cobalt silver nitride (CoAgN2) is characterized by a room-temperature ML-estimated highest optical mode frequency of 121 meV.